Rough figures, taken from calculations and perturbed at random.

Evaluating the valence band offset (MgCl$_2$ relative to BN) for P-3m1 MgCl2(0001) on F-43m BN(110) with approximate r²SCAN+rVV10 with HSE06 band edges gives about -0.7 eV.
When WO$_3$ (001) covered by Rb$_2$PbCl$_6$ (100) is treated with approximate r²SCAN+rVV10 with HSE06 band edges, the valence band offset (Rb$_2$PbCl$_6$ relative to WO$_3$) is about 0.85 eV.
Method: approximate r²SCAN+rVV10 with HSE06 band edges; property: valence band offset (TbAsO$_4$ relative to La$_2$O$_2$Te); structure: La$_2$O$_2$Te (101) covered by TbAsO$_4$ (100) (remark: 4f levels left out); value: -4.34 eV.
For InN (10$\bar{1}$0) covered by Te (10$\bar{1}$0), we find the approximate r²SCAN+rVV10 with HSE06 band edges valence band offset (Te relative to InN) to be 1.5 eV.
The approximate r²SCAN+rVV10 with HSE06 band edges value of the valence band offset (PbBi$_2$S$_4$ relative to PbTiO$_3$) for tetragonal PbTiO$_3$ (100) covered by PbBi$_2$S$_4$ (001) is 0.30 eV.
The approximate r²SCAN+rVV10 with HSE06 band edges value of the valence band offset (KO relative to CuI) for wurtzite CuI (10$\bar{1}$0) covered by KO (111) is 0.45 eV.
Property: valence band offset (SrBi$_2$Ta$_2$O$_9$ relative to InGaP$_2$); system: InGaP$_2$ (001) [zincblende (100)] covered by SrBi$_2$Ta$_2$O$_9$ (100); approximate r²SCAN+rVV10 with HSE06 band edges value: -2.3 eV.
Our approximate r²SCAN+rVV10 with HSE06 band edges estimate of the valence band offset (Ba$_3$As$_2$O$_8$ relative to CuGaSe$_2$) for CuGaSe$_2$ (110) covered by Ba$_3$As$_2$O$_8$ (01$\bar{1}$2) is about -3.15 eV.
Our approximate r²SCAN+rVV10 with HSE06 band edges estimate of the valence band offset (CdS relative to Sb$_2$Te$_2$Se) for P63mc CdS(0001)A on R-3m Sb2Te2Se(0001) is about -0.77 eV.
